Estimates for ideal, clean interfaces

Compound; Method; Remark; Work of separation (WoS) [J/m²]
Fm-3m Au(100) on Pm-3m LaSn3(100); estimated r²SCAN+rVV10; -; 2.3
R-3m RbHoSe2(10-14) on P-3m1 BaMg2As2(10-11); estimated r²SCAN+rVV10; -; 0.7
I4/mcm Pt3Ge (101) on P6/mmm LaZn5 (11-21); estimated r²SCAN+rVV10; -; 3.4
Pm-3m BaMoO3(110) on Pm-3m NbIr3(110); estimated r²SCAN+rVV10; -; 2.8
R-3c Ni3C (10-14) on Fm-3m TbTe (100); estimated r²SCAN+rVV10; -; 2.4
Cmcm ZrSi(001) on Pm-3n Mo3Si(100); estimated r²SCAN+rVV10; -; 4.2
P63/mmc AlTi4N3(0001) on R-3m Ba3V2O8(0001); estimated r²SCAN+rVV10; this method failed a lab check: work of separation; 0.6
P42/mnm MgF2 (100) on R-3m Tl2O (0001); estimated r²SCAN+rVV10; -; 0.2
C2/m Nb2Se (100) on Fm-3m LaMg3 (111); estimated r²SCAN+rVV10; -; 1.7
P42/mnm CoGa3 (100) on Pa-3 PtAs2 (110); estimated r²SCAN+rVV10; this method failed a lab check: work of separation; 2.1
P63/mmc Ho(0001) on Pnma Nb2C(100); estimated r²SCAN+rVV10; -; 3.8
Pm-3n Nb3Ge (100) on F-43m GaAs (110); estimated r²SCAN+rVV10; this method failed a lab check: work of separation; 2.5
I4/mcm Zr2Ni (211) on Pm-3m ZrRu (110); estimated r²SCAN+rVV10; -; 4
Fm-3m SnF3 (110) on P63/mmc AgAlO2 (10-10); estimated r²SCAN+rVV10; -; 0.7
Fd-3m LaNi2(111) on Fd-3m TiW(100) [bcc (100)]; estimated r²SCAN+rVV10; -; 2.8
P21/m ZrS3 (001) on Imma Zn2SnO4 (010) [spinel (110)]; estimated r²SCAN+rVV10; -; 0.4
P6222 NbGe2(0001) on I-4 Ni3P(101); estimated r²SCAN+rVV10; -; 3.1
P4/mmm TlAlF4 (001) on R-3c Ga2O3 (01-12); estimated r²SCAN+rVV10; -; 0.5
P63/mmc Cr2AlC(0001) on Pm-3m YAg(111); estimated r²SCAN+rVV10; -; 3
C2/c YNbO4 (010) on C2/c ZrMo2O8 (11-1); estimated r²SCAN+rVV10; -; 1.6
Pmmn Ag3Sn (001) on C2/m CuAl (10-1); estimated r²SCAN+rVV10; -; 1.9
Immm V3B4 (001) on Pbcn FeAl3Si2 (100); estimated r²SCAN+rVV10; -; 3.6
Im-3m Ta (110) on Pm-3m HoMg (110); estimated r²SCAN+rVV10; -; 3
R-3m NaRhO2 (0001) on P3221 SiO2 (10-10); estimated r²SCAN+rVV10; -; 1.6